CaCuAs2 in Pnma / ML-DFT (r2SCAN) / magnetic moment: 0.000 μB per atom
Sn2 Y3 Zn9 in Immm / ML-DFT (r2SCAN) / permittivity at 633 nm (ε1): -2.9